the Ru(Ni) alloy at 850 K was studied in ML-r2SCAN, where its grain-boundary segregation free energy ΔG_seg equals -0.4 eV. InCu9AgBi2Pt14 (P1) was studied in ML-r2SCAN, where its plasma frequency equals 3.7 eV. TaSe4Sr (Cmcm, No. 63) was studied in ML-r2SCAN+D4, where its estimated band gap equals 0.0 eV. A neutral missing calcium atom in CaPtSc2 (Cmcm, No. 63) (Ca-rich) was studied in ML-r2SCAN, where its energy of formation equals 1.8 eV. Within ML-r2SCAN, α-FeSi2 deposited on InGaAs2(110) is found to have an interface energy per unit area of 1.8 J m-2. Sb(0001) on B-terminated W2B(001) (CuAl2 type) was studied in ML-r2SCAN+rVV10 (remark: this method failed a lab check), where its W_sep equals 1.1 J m-2. Within ML-r2SCAN, TaMoN deposited on SiGe(001) is found to have an interface energy per unit area of 0.6 J m-2. A neutral Li vacancy in LiCr5Te8 (F-43m) (Li-rich) was studied in ML-r2SCAN+rVV10, where its energy of formation equals 1.6 eV. amorphous In61Lu39 oxynitride with 50% N was studied in ML-r2SCAN with HSE06's shift (remark: a learned potential made the glass; this method failed a lab check), where its estimated Tauc gap equals 2.1 eV. ScTiCuGa (F-43m, No. 216) was studied in ML-r2SCAN, where its estimated band gap equals 0.0 eV. Within ML-r2SCAN+rVV10, P26H36MnN2O14 (Imm2) is found to have a CBM effective mass of 6 mₑ. Within ML-r2SCAN+rVV10, In0.83Sb0.04Se0.13 glass (remark: a learned potential made the glass) is found to have an elastic modulus of 39 GPa.